A fitted model's guesses for possibly hypothetical materials (not first-principles results)

We ran ML-r2SCAN+rVV10 with HSE06 band edges on samarium replacing strontium (SmSr) in Sr₃GeO in Pnma (remark: further charges may be stable; 4f levels left out) and found that its (+/0) donor level above the valence band is 0.71 eV.
We ran ML-r2SCAN with HSE06 band edges on a vacancy on the lanthanum sublattice (VLa) in LiFrLaNbO₅ in P4/nmm (remark: further charges may be stable) and found that its (+/0) donor level above the valence band is 0.98 eV.
We ran ML-DD-RSH-CAM on germanium replacing aluminum (GeAl) in TiSi2-type RuAl₂ (remark: further charges may be stable) and found that its (+/0) donor level above the valence band is 0.47 eV.
When interstitial Li in Y2O3 in C2/m is calculated with ML-hybrid DFT (HSE06) (remark: further charges may be stable), the (+/0) donor level above the valence band is 5.29 eV.
When a vacancy on the sulfur sublattice (VS) in Hg₄GeS₆ in Cc is calculated with ML-r2SCAN+rVV10 with HSE06 band edges (remark: further charges may be stable), the (+/0) donor level above the valence band is 1.12 eV.
When Sm on Mg's site in MgBeSn2As4 in I-4 is calculated with ML-r2SCAN+rVV10 with HSE06 band edges (remark: further charges may be stable; 4f levels left out), the (+/0) donor level above the valence band is 1.23 eV.
When a vacancy on the indium sublattice (VIn) in Al₃InAg₄Se₈ in Pna2₁ is calculated with ML-r2SCAN with HSE06 band edges (remark: further charges may be stable), the (+/0) donor level above the valence band is 0.34 eV.
When a vacancy on the nitrogen sublattice (VN) in MgZrN₂ in R3̄m is calculated with ML-DD-RSH-CAM (remark: further charges may be stable), the (+/0) donor level above the valence band is 2.21 eV.